A (101) slab of GaSr3N3 (Pnma) was studied in ML-r²SCAN, where its surface energy equals 0.80 J m-2.
Cu23O12 (P222) was studied in ML-r2SCAN+U, where its ħω_p equals 0.87 eV.
Er on β-Ga2O3(-201) was studied in ML-r²SCAN, where its interface energy E_int equals -7.02 J m-2.
a Tl (0001) coating on Ti2N (110) was studied in ML-r2SCAN+rVV10 (remark: this method failed a lab check), where its work of interfacial separation per unit area equals 2.06 J m-2.
Within ML-RPBE, a (0001) slab of NaGeB3 (R-3m) is found to have a RPBE adsorption energy of H of -0.05 eV.
Within ML-r²SCAN, largely disordered AlMg/HfO2 (remark: a learned potential made the glass; this method failed a lab check) is found to have an effective work function of the metal on the dielectric of 3.36 eV.
Within ML-r2SCAN+rVV10, P42/mmc PtS(101) on P212121 ZnO2H2(001), fit 2 (remark: this method failed a lab check) is found to have an interface separation energy of 1.10 J m-2.
FrMn2AgF8 (P-1) was studied in ML-r2SCAN+U, where its electron band mass equals 4.4 m_e.
Al4CuFe2Mn (R-3m) was studied in ML-r²SCAN, where its modulus of rigidity equals 70 GPa.
the LaScO3 (001) [Pnma]/SrN6 (011) [Fddd] heterojunction was studied in ML-r2SCAN+rVV10 with HSE06 band edges, where its valence band offset of LaScO3 with respect to SrN6 equals 0.09 eV.
Within ML-r2SCAN+U, CoSr2O2F2 (I4/mmm) is found to have a modulus of rigidity of 52 GPa.
Na migration by the vacancy mechanism in Na4NpSe5 (I4/m) (charge: 1, path: the easiest) was studied in ML-r2SCAN on a learned potential's paths, where its migration barrier equals 0.49 eV.
TlCs2Sb2Cl9 (P-3m1) was studied in ML-r2SCAN+rVV10, where its electron band mass equals 0.52 m_e.
The (110) surface of CaSc10O10S6 (C2/c) (from the bulk band edges) was studied in ML-HSE06, where its ionization potential (IP) equals 6.12 eV.
Within ML-r²SCAN, Ni4FeNb (F-43m) is found to have a K_0 of 216 GPa.
A (121) slab of Mg2GeSe4 (Pnma) (from the bulk band edges) was studied in ML-HSE06, where its ionization potential (IP) equals 6.65 eV.
a-MoSiBP (atomic ratio Mo:Si:B:P = 52:15:11:22) was studied in ML-r²SCAN (remark: a learned potential made the glass; the modulus is about 15% above a fully relaxed glass's), where its elastic modulus equals 196 GPa.
Au3V2YSr2O10 (C2/c) was studied in ML-r²SCAN (remark: without LO-TO splitting), where its ω_max(Γ) equals 867 cm⁻¹.
Ta2TiTe6 (Pmmm) was studied in ML-r2SCAN+D4, where its modulus of rigidity equals 21.5 GPa.
Within an ML model of a dielectric-dependent hybrid + SOC, the interface of β-Al1.25In0.25Ga0.5O3 with β-(AlxGa1−x)2O3 (x = 0.75) (substrate: β-AlIn0.5Ga0.5O3(001)) (remark: this method failed a lab check) is found to have a conduction band offset of β-Al1.5Ga0.5O3 with respect to β-Al1.25In0.25Ga0.5O3 of 0.56 eV.
Nb4AlC3 (0001) [P63/mmc] on a GaPO4 (0001) [P3121] substrate, coincidence cell 2 was studied in ML-r2SCAN+rVV10 with HSE06 band edges (remark: this method failed a lab check), where its Schottky barrier to the conduction band equals 1.66 eV.
SnMn4H2Si4B2Se18 (P-1) was studied in ML-r2SCAN+U, where its electron band mass equals 1.04 m_e.
Within ML-r²SCAN, a (20-5) slab of Ti3Sc2N6 (C2/m) is found to have an ionization potential (IP) of 4.49 eV.
Within ML-r²SCAN, the (100) surface of SrIn2 (Fd-3m) is found to have a surface energy of 0.69 J m-2.